Within ML-r²SCAN, SrZn4Pt6O17 (space group Cmmm) is found to have a modulus of elasticity in shear of 62 GPa.

Within ML-r²SCAN, neodymium orthoantimonate (space group No. 14) is found to have a modulus of elasticity in shear of 62 GPa.

Within ML-r²SCAN, La3CoGa2 (space group No. 123) is found to have a modulus of elasticity in shear of 27.8 GPa.

Th3PS (space group No. 11) was studied in ML-r²SCAN, where its modulus of elasticity in shear equals 41.2 GPa.

Y2AuSn (space group No. 225) was studied in ML-r²SCAN+rVV10, where its modulus of elasticity in shear equals 26.1 GPa.

Within ML-r²SCAN, Sr2MgAu4Al3 (space group No. 160) is found to have a modulus of elasticity in shear of 22.9 GPa.

Within ML-GGA-PBEsol, Ru8W15Au3C2N12 (space group P63/mmc) is found to have a modulus of elasticity in shear of 179 GPa.

Within ML-r²SCAN, CaMnB2O5 (space group No. 14) is found to have a modulus of elasticity in shear of 46.0 GPa.